Values estimated by a neural network (not simulated directly).

We ran ML-hybrid DFT (HSE06) on monoclinic Ga12 O17 (110) [C2/m, #12] (from the bulk band edges) and found that its valence band maximum below the vacuum level is 7.46 eV.
When orthorhombic Be3 Mo1 O12 Sr3 W1 (100) [Pnnm, #58] (from the bulk band edges) is calculated with ML-DFT (r2SCAN), the valence band maximum below the vacuum level is 6.41 eV.
We ran ML-hybrid DFT (HSE06) on the (21-30) surface of AlSb [P63mc] (from the bulk band edges) and found that its valence band maximum below the vacuum level is 5.09 eV.
We ran ML-DFT (r2SCAN) on orthorhombic B4 Mo1 Sc1 (110) [Pbam, #55] (from the bulk band edges) and found that its valence band maximum below the vacuum level is 4.45 eV.
When triclinic C28 Cu2 F28 I2 N6 S2 (201) [P-1, #2] (from the bulk band edges) is calculated with ML-hybrid DFT (HSE06), the valence band maximum below the vacuum level is 7.11 eV.
We ran ML-DFT (r2SCAN) on trigonal Au6 Cs1 Rb3 S5 (10-10) [P31m, #157] (from the bulk band edges) and found that its valence band maximum below the vacuum level is 4.29 eV.
We ran ML-hybrid DFT (HSE06) on orthorhombic Ca1 Mn1 O4 Se1 (001) [Pnma, #62] (from the bulk band edges) and found that its valence band maximum below the vacuum level is 6.16 eV.
When the (110) surface of Tl2S3 [C2/c] (from the bulk band edges) is calculated with ML-r²SCAN+rVV10, the valence band maximum below the vacuum level is 4.73 eV.
We ran ML-hybrid DFT (HSE06) on monoclinic Ge1 In1 O3 (010) [C2/m, #12] (from the bulk band edges) and found that its valence band maximum below the vacuum level is 7.11 eV.
We ran ML-hybrid DFT (HSE06) on hexagonal silicon(IV) oxide (0001) [P6322, #182] (from the bulk band edges) and found that its valence band maximum below the vacuum level is 10.85 eV.
When orthorhombic Ga2 P4 Sr3 (010) [Pnnm, #58] (from the bulk band edges) is calculated with ML-hybrid DFT (HSE06), the valence band maximum below the vacuum level is 2.65 eV.
We ran ML-r²SCAN+U on the (110) surface of K2VO(P2O7) [P21/c] (from the bulk band edges) and found that its valence band maximum below the vacuum level is 5.86 eV.
We ran ML-hybrid DFT (HSE06) on monoclinic Be2 F6 Na1 Tl1 (10-1) [C2/c, #15] (from the bulk band edges) and found that its valence band maximum below the vacuum level is 8.16 eV.
We ran ML-DFT (r2SCAN) on monoclinic Cr4 O15 Y2 (010) [P21/c, #14] (from the bulk band edges) and found that its valence band maximum below the vacuum level is 8.77 eV.
When the (001) surface of CaScSiO4F [P212121] (from the bulk band edges) is calculated with ML-hybrid DFT (HSE06), the valence band maximum below the vacuum level is 7.80 eV.
When monoclinic lanthanum indium oxide (110) [C2/c, #15] (from the bulk band edges) is calculated with ML-DFT (r2SCAN), the valence band maximum below the vacuum level is 5.65 eV.
We ran ML-DFT (r2SCAN) on hexagonal Br2 Mo1 N1 (10-11) [P63mc, #186] (from the bulk band edges) and found that its valence band maximum below the vacuum level is 6.24 eV.
We ran ML-DFT (r2SCAN) on rhombohedral sodium ozonide (10-14) [R-3m, #166] (from the bulk band edges) and found that its valence band maximum below the vacuum level is 5.75 eV.
When the (01-14) surface of AgBiSe2 [P-3m1] (from the bulk band edges) is calculated with ML-r²SCAN+rVV10, the valence band maximum below the vacuum level is 4.86 eV.
We ran ML-hybrid DFT (HSE06) on orthorhombic Ag1 P1 S4 Zn1 (010) [Pna21, #33] (from the bulk band edges) and found that its valence band maximum below the vacuum level is 6.76 eV.
We ran ML-r²SCAN+rVV10 on rhombohedral platinum(IV) selenide (0001) [R-3m, #166] (from the bulk band edges) and found that its valence band maximum below the vacuum level is 5.33 eV.
When orthorhombic rubidium metavanadate (120) [Pbcm, #57] (from the bulk band edges) is calculated with ML-hybrid DFT (HSE06), the valence band maximum below the vacuum level is 8.38 eV.
When the (001) surface of Bi2O(SeO4)2 [P-1] (from the bulk band edges) is calculated with ML-DFT (r2SCAN), the valence band maximum below the vacuum level is 7.98 eV.
We ran ML-hybrid DFT (HSE06) on tetragonal hafnium titanate (101) [I41/a, #88] (from the bulk band edges) and found that its valence band maximum below the vacuum level is 7.09 eV.